Formula  Symmetry  Method  Energy separation to the next valence band of the same spin [eV]
monoclinic Rb2NaNpO4  P2/m  ML-r2SCAN meta-GGA  0.465
Ba6Tc2Ni2WO18  Pm  ML-r2SCAN+U+rVV10  0.020
hexagonal Sr2Ca3V3O13  P-6  ML-r2SCAN+rVV10  0.002
monoclinic Rb3Ba2US6  C2/m  ML-r2SCAN+rVV10  0.552
monoclinic RbGd2TcF8  P2/m  ML-r2SCAN meta-GGA  0.197
monoclinic CoGa2Br6I2  C2/m  ML-r2SCAN+U+rVV10  0.016
SrZrCuNi2F12  P-1  ML-r2SCAN meta-GGA  0.289
Np2MoWO12  P-4m2  ML-r2SCAN+U  0.006
monoclinic C10H8NiO6  C2/c  ML-r2SCAN+rVV10  0.010
rhombohedral AuFe(AsO4)2  R3  ML-r2SCAN+U  0.008
monoclinic VNpO(NO4)  C2/c  ML-r2SCAN meta-GGA  0.023
tetragonal K4CoO4  P42/nmc  ML-r2SCAN+U  0.000